The (3-2-12) surface of NaMgCl3 (R-3) was studied in ML-r2SCAN+rVV10, where its ionization potential (IP) equals 7.71 eV.
Within ML-r²SCAN, Al4NiNaAs2 (R-3m) is found to have a formation energy of -0.53 eV/atom.
a film of Ni(001) on wurtzite-type ZnO(11−20) was studied in ML-r2SCAN+rVV10 with HSE06 band edges, where its n-type Schottky barrier height equals 0.16 eV.
melt-quenched amorphous SiAlSrOx (Si:Al:Sr = 76:19:5) was studied in ML-r²SCAN (remark: a learned potential made the glass), where its per-atom formation energy equals -2.97 eV/atom.